Surrogate-model predictions

crystal, symmetry, system, functional, remark, result
InGaZnO4 (IGZO), "P2/m, monoclinic", "F–Zr complex (F_i–Zr_Ga), an ordered alloy", ML-predicted HSE06, -, association energy (isolated defects minus complex) for Zr_Ga (q = +1) + F_i (q = +1) → (Zr_Ga–F_i) (q = +2) 0.12 eV
monoclinic HfO2, P21/c, "interstitial Ni next to interstitial vanadium (V, which isn't a vacancy)", ML-estimated HSE06, -, association energy (isolated defects minus complex) for Ni_i (q = +1) + vanadium_i (q = +2) → (Ni_i–vanadium_i) (q = +3) -0.2 eV
In2O3 (indium oxide), "Ia-3, cubic", "Mn hopping between interstitial positions, bixbyite, q=+1", ML-estimated r²SCAN, -, migration barrier 0.85 eV
β-Si3N4, P63/m, interstitial Cr next to interstitial H, surrogate HSE06, shallow levels aren't counted, (+1/0) level relative to the valence band maximum 2.67 eV
monoclinic ZrO2, P21/c, Li on Zr's site next to Na on Zr's site, estimated HSE06, -, association energy (isolated defects minus complex) for Li_Zr (q = 0) + Na_Zr (q = -1) → (Li_Zr–Na_Zr) (q = -1) 1.32 eV
AlN (aluminum nitride), -, Nb–Mn complex (Nb_Al–Mn_Al), ML-estimated HSE06, -, association energy (isolated defects minus complex) for Mn_Al (q = -1) + Nb_Al (q = +1) → (Mn_Al–Nb_Al) (q = 0) 0.99 eV
α-quartz SiO2, P3221, Zn on Si's site next to interstitial K, ML-HSE06, -, association energy (isolated defects minus complex) for neutral defects 7.47 eV
GaAs (gallium arsenide), -, Mg–F complex (Mg_Ga–F_As), surrogate HSE06, shallow levels aren't counted, (0/-1) level relative to the valence band maximum 0.96 eV
ZnO (zinc oxide), -, vanadium at an interstitial site next to S substituting for O, ML-predicted HSE06, shallow levels aren't counted, (+2/+1) level relative to the valence band maximum 1.91 eV
SiC (silicon carbide), "F-43m, cubic", "diffusion of Si-site Bi via Si vacancies, 3C, q=+1", ML-predicted HSE06, -, migration barrier 7.06 eV
BeO (beryllium oxide), "P6_3mc, hexagonal", "Hf hopping between interstitial positions, wurtzite, q=+2", ML-predicted HSE06, -, migration barrier 1.87 eV
La2O3, P-3m1, "Ta migration by the interstitial mechanism, hexagonal, charge +3", ML-HSE06, -, migration barrier 1.71 eV
CdTe (cadmium telluride), -, Cu–Cl complex (Cu_Cd–Cl_Te), ML-predicted HSE06, -, association energy (isolated defects minus complex) for Fermi energy at the conduction band edge 0.51 eV
alpha-quartz germanium dioxide, -, F–Ca complex (F_O–Ca_Ge), ML-estimated HSE06, -, association energy (isolated defects minus complex) for Fermi energy at mid-gap 2.97 eV
ZnTe, F-43m, As on Te's site next to Sr on Zn's site, estimated HSE06, -, association energy (isolated defects minus complex) for Fermi energy at the valence band edge 0.51 eV
Si (silicon), -, Au–Al complex (Au_Si–Al_Si), ML-predicted HSE06, shallow levels aren't counted, (0/-1) level relative to the valence band maximum 0.61 eV
tetragonal SrTiO3, I4/mcm, O on Ti's site next to interstitial Cu, ML-predicted HSE06, shallow levels aren't counted, (+3/+2) level relative to the valence band maximum 1.06 eV
ZrSiO4, I41/amd, "S migration by the interstitial mechanism, zircon-type, charge +2", ML-estimated HSE06, -, migration barrier 0.94 eV
ordered Hf0.5Zr0.5O2, "Pc, monoclinic", "Y–Lu complex (Y_Zr–Lu_Hf), an ordered alloy", estimated HSE06, -, association energy (isolated defects minus complex) for neutral defects 0.72 eV
α-alumina, -, Ba–As complex (Ba_Al–As_Al), estimated HSE06, shallow levels aren't counted, (+2/+1) level relative to the valence band maximum 0.83 eV
HfSiO4 (hafnium silicate), "I4_1/amd, tetragonal", vacancy–C complex (Vac_Si–C_O), ML-predicted HSE06, shallow levels aren't counted, (+6/+5) level relative to the valence band maximum 0.33 eV
GaN (gallium nitride), -, O–Li complex (O_i–Li_Ga), ML-HSE06, -, association energy (isolated defects minus complex) for neutral defects 2.05 eV
cubic yttrium oxide, "Ia-3, cubic", Mo–Mg complex (Mo_Y–Mg_Y), ML-HSE06, shallow levels aren't counted, (-1/-2) level relative to the valence band maximum 5.25 eV
β-Ga2O3, C2/m, Cu on Ga's site next to interstitial Ga, surrogate HSE06, -, association energy (isolated defects minus complex) for neutral defects 6.57 eV
Ge (germanium), -, Fe–Zn complex (Fe_i–Zn_Ge), surrogate HSE06, shallow levels aren't counted, (0/-1) level relative to the valence band maximum 0.21 eV
cubic Sc2O3, Ia-3, Ge on Sc's site next to a vacancy of O, ML-HSE06, shallow levels aren't counted, (0/-1) level's depth below the conduction band minimum 1.41 eV
ZnSe (zinc selenide), -, "diffusion of Se-site C via Se vacancies, q=+2", estimated r²SCAN, -, migration barrier 1.65 eV
zinc-blende AlAs, F-43m, Sb on Al's site next to Te on As's site, surrogate HSE06, shallow levels aren't counted, (+2/+1) level relative to the valence band maximum 0.63 eV
MgO (magnesium oxide), -, Co–B complex (Co_i–B_Mg), surrogate HSE06, -, association energy (isolated defects minus complex) for Fermi energy at mid-gap 0.95 eV
2H-tungsten diselenide, "P6_3/mmc, hexagonal", Fe–Al complex (Fe_W–Al_W), ML-predicted HSE06, -, association energy (isolated defects minus complex) for Fermi energy at mid-gap 0.09 eV